Estimated by a model fitted to DFT

Ta$_5$N$_6$(0001) (P6$_3$/mcm) on potassium chloride (100) (Fm-3m) by ML-r2SCAN+rVV10 (remark: this method failed a lab check: work of separation) => work of separation 0.87 J/m²
dysprosium(10-10) (P6$_3$/mmc) on RbErO$_2$(0001) (R-3m) by ML-r2SCAN+rVV10 (remark: this method failed a lab check: work of separation) => work of separation 0.32 J/m²
sodium(110) coating on indium tantalate (010) by ML-r2SCAN+rVV10 (remark: this method failed a lab check: a work of adhesion's change between two substrates) => work of separation 1.58 J/m²
zirconium(0001) coating on anatase-type titanium dioxide (001) by ML-r2SCAN+rVV10 (remark: this method failed a lab check: a work of adhesion's change between two substrates) => work of separation 2.81 J/m²
Nb(110) on LaInO3(001) (orthorhombic perovskite structure) by ML-r2SCAN+rVV10 (remark: this method failed a lab check: a work of adhesion's change between two substrates) => work of separation 3.57 J/m²
Mo(110) on Si3N4(0001) (α-silicon nitride structure) by ML-r2SCAN+rVV10 (remark: this method failed its lab check) => work of separation 3.07 J/m²
P4/mbm Hf3Si2(111) on Fm-3m Co(100) by ML-r2SCAN+rVV10 => work of separation 4.08 J/m²
terbium oxytelluride (101) (I4/mmm) on bismuth oxysulfide (110) (Pnnm) by ML-r2SCAN+rVV10 => work of separation 1.4 J/m²
sodium(110) coating on vanadium disilicide (0001) by ML-r2SCAN+rVV10 (remark: this method has passed no lab check, and failed one on pairs that react) => work of separation 1.07 J/m²
iridium(100) (Fm-3m) on Hf$_3$AlN(010) (Cmcm) by ML-r2SCAN+rVV10 => work of separation 6.47 J/m²
Fm-3m CoSi2(110) on Cmcm ZrGe2(001) by ML-r2SCAN+rVV10 => work of separation 2.52 J/m²
Pbca ZnSb(001) on Cmc21 K2S3(110) by ML-r2SCAN+rVV10 => work of separation 0.44 J/m²
NiMnSb(111) (F-43m) on Sr$_3$P$_2$O$_8$(0001) (R-3m) by ML-r2SCAN+rVV10 (remark: this method failed a lab check: work of separation) => work of separation 0.84 J/m²
Fm-3m LuS(100) on I-4m2 KGa3(112) by ML-r2SCAN+rVV10 (remark: this method failed a lab check: work of separation) => work of separation 1.15 J/m²
tungsten carbide (10-10) (P-6m2) on dicalcium stannide (001) (Pnma) by ML-r2SCAN+rVV10 (remark: this method failed a lab check: work of separation) => work of separation 2.09 J/m²
V$_2$GaC(0001) (P6$_3$/mmc) on RbAgO(110) (I4/mmm) by ML-r2SCAN+rVV10 (remark: this method failed a lab check: work of separation) => work of separation 3.12 J/m²
Pnma TiB(001) on P63/mmc Ru(10-10) by ML-r2SCAN+rVV10 => work of separation 5.35 J/m²
dimolybdenum nitride (001) (I4$_1$/amd) on TaRu(101) (P4/mmm) by ML-r2SCAN+rVV10 => work of separation 4.56 J/m²
yttrium monosilicide (111) (Cmcm) on Pd$_3$Te$_2$(010) (Cmcm) by ML-r2SCAN+rVV10 => work of separation 2.32 J/m²
copper(II) sulfide (0001) (P6$_3$/mmc) on Ca$_4$As$_2$O(001) (I4/mmm) by ML-r2SCAN+rVV10 (remark: this method failed a lab check: work of separation) => work of separation 1.19 J/m²
aluminum antimonide (100) (F-43m) on silver selenate (011) (Fddd) by ML-r2SCAN+rVV10 => work of separation 1.57 J/m²
SrTl(111) (Pm-3m) on molybdenum phosphide (0001) (P-6m2) by ML-r2SCAN+rVV10 => work of separation 2.76 J/m²
ZrRu(100) (Pm-3m) on tungsten carbide (10-10) (P-6m2) by ML-r2SCAN+rVV10 => work of separation 5.2 J/m²
titanium(0001) (P6$_3$/mmc) on NdZn(111) (Pm-3m) by ML-r2SCAN+rVV10 => work of separation 3.03 J/m²
Nb$_3$Si(110) (P4$_2$/n) on potassium arsenide (0001) (P6$_3$/mmc) by ML-r2SCAN+rVV10 (remark: this method failed a lab check: work of separation) => work of separation 1.04 J/m²
titanium disilicide (010) (Fddd) on aluminum(100) (Fm-3m) by ML-r2SCAN+rVV10 => work of separation 2.4 J/m²
sodium peroxide (10-10) (P-62m) on nickel titanate (0001) (R-3) by ML-r2SCAN+rVV10 => work of separation 1.89 J/m²
niobium arsenide (103) (I4$_1$md) on lithium(110) (Im-3m) by ML-r2SCAN+rVV10 => work of separation 2.05 J/m²
aluminum(001) coating on pentatitanium trisilicide (10−10) by ML-r2SCAN+rVV10 (remark: this method has passed no lab check, and failed one on pairs that react) => work of separation 2.81 J/m²
LiZn(110) (Fd-3m) on gallium nitride (110) (F-43m) by ML-r2SCAN+rVV10 (remark: this method failed a lab check: work of separation) => work of separation 1.78 J/m²
bismuth telluride (0001) (R-3m) on silver gallium telluride (101) (I-42d) by ML-r2SCAN+rVV10 => work of separation 0.24 J/m²
Zr(0001) on Co-ended CoSi(111) (FeSi structure) by ML-r2SCAN+rVV10 (remark: this method has passed no lab check, and failed one on pairs that react) => work of separation 4.25 J/m²